SrP4 in P41212 was studied in ML-r²SCAN, where its mean acoustic wave velocity equals 2.8 km s⁻¹.

A neutral vacancy on the Sr sublattice (V_Sr) in Sr3Al2Sn2 in Immm (μ_Sr at the Sr-rich limit) was studied in ML-r²SCAN, where its unrelaxed formation energy E_f equals 2.5 eV.

Within ML-r²SCAN, C18H11ClN2S in P-1 is found to have a non-SOC r2SCAN band gap of 2.3 eV.

Within ML-r²SCAN, Pt2TaLa in Fm-3m is found to have a ratio of absorption cross-section to particle volume for a small sphere suspended in water at wavelengths of 400 to 700 nm of 18 μm²/μm³.

Mg2PtGaO6 in P2_1/c was studied in ML-r²SCAN, where its free-carrier plasma energy without interband screening equals 1.4 eV.

LaYIr in R3 was studied in ML-r²SCAN, where its phonon free energy at 50 K equals 16 meV per atom.

ZnGa2SeS3 in P1 was studied in ML-r²SCAN, where its Young's modulus equals 75 GPa.

Au4TiAl2 in R-3m was studied in ML-r²SCAN, where its minimum unscreened ħω_p over polarizations equals 3.9 eV.

Within ML-r²SCAN, Sr3NiC4 in C2/m is found to have a compressional wave velocity of 4.7 km s⁻¹.

MnAs4O12 in C2/c was studied in ML-r²SCAN+U, where its effective mass of electrons along the crystallographic c axis equals 5 m₀.

Within ML-r²SCAN+rVV10, Ca2CoZnBi in P4/mmm is found to have a stiffness coefficient c12 of 17 GPa.

Within ML-r²SCAN, SrIn2Rh2O in Pnma is found to have an imaginary part of the dielectric constant due to interband transitions at 3 eV of 9.